Estimated by a model fitted to DFT

I4/mmm VNi3(101) on P42/mnm MgH2(110) | ML-estimated r²SCAN+rVV10 (remark: this method failed a lab check: work of separation) | interface separation energy: 2.84 J m⁻²
Ba (110)/V-terminated V₃Si (111) (A15 structure) interface | ML-estimated r²SCAN+rVV10 (remark: this method has passed no lab check, and failed one on pairs that react) | work of interfacial separation per unit area: 1.75 J m⁻²
hexagonal Ti (0001)/orthorhombic Cs₂P₃ (001) junction | ML-estimated r²SCAN+rVV10 (remark: this method failed a lab check: work of separation) | interface separation energy: 0.35 J m⁻²
Fm-3m NiSi2(111) on R-3m PtCoO2(0001) | ML-estimated r²SCAN+rVV10 | interface separation energy: 5.47 J m⁻²
body-centered cubic Ra (100)/orthorhombic antiperovskite Ba₃GeO (010) junction | ML-estimated r²SCAN+rVV10 (remark: this method failed a lab check: work of separation) | interface separation energy: 0.69 J m⁻²
Im-3m W(110) on P212121 Ag2SiO3(001) | ML-estimated r²SCAN+rVV10 (remark: this method failed a lab check: work of separation) | interface separation energy: 2.86 J m⁻²
orthorhombic SrSn (010)/D0a Cu₃Al (001) junction | ML-estimated r²SCAN+rVV10 | interface separation energy: 1.33 J m⁻²